Estimates from a network trained on simulations for possibly hypothetical materials:

| Crystal | Space group | Case | Theory | Remark | Result |
|---|---|---|---|---|---|
| Gd₅Pb₃O₁₂N | P6₃/m | - | ML-HSE06 | - | predicted least direct gap 2.70 eV |
| Cu₅NiB₂Pd₅ | F4̄3m | - | ML-r²SCAN | - | plasmonic quality −ε1/ε2 at 633 nm 0.38 |
| Er₅Ge₃O₁₂N | P6₃/m | - | ML-r²SCAN | - | Young's modulus 161 GPa |
| Zr₂CoGaO₆ | P2₁/c | - | ML-r²SCAN+rVV10 | - | largest atomic moment 2.33 μB |
| ScPd4Rh | C2/m | - | ML-r²SCAN | - | unscreened plasma energy of free electrons 4.20 eV |
| Ac₃CuSiSe₇ | P2/m | - | ML-r²SCAN+rVV10 shifted to the HSE06 gap | - | onset of direct absorption at 10 per μm 3.26 eV |
| Pt₂Ge₃ (100)/MoP (0001) stack | - | - | ML-r²SCAN+rVV10 | - | contact potential 0.48 eV |
| Y₂As₆Pt₂Rh₇ | Im3̄m | - | ML-r²SCAN | - | longitudinal sound speed 4.76 km/s |
| Fe₂PtSi | F4̄3m | - | ML-r²SCAN | - | bulk over shear modulus 3.92 |
| SrBi₂Ta₂O₉ (110)/ZrSe₃ (001) stack | - | - | ML-r²SCAN+rVV10 | - | interface dipole 0.38 eV |
| La2CoAg4Pd | P-3m1 | - | ML-r²SCAN | - | interband ε2 (1 eV) 34.2 |
| CsIrP₂S₇ | C2 | - | ML-r²SCAN shifted to the HSE06 gap | - | Abbe number 11.8 |
| Au₆In₂Ga | P3̄m1 | - | ML-r²SCAN | - | rms Fermi velocity 10.0 ×10⁵ m/s |
| K3NbSe4 | Pnma | W on Nb's site, in the growth that favours it most | ML-r²SCAN+rVV10 with HSE06 band edges | further charges may be stable | formation energy with Fermi level at valence band top (charge 0) 0.11 eV |
| Ca₅Mg₂Au₂ | Cmce | - | ML-r²SCAN | - | unscreened plasma energy of free electrons 3.24 eV |
| Ga₃SbS₃ | R3m | - | ML-r²SCAN+rVV10 | - | vibrational free energy (298 K) -14 meV/atom |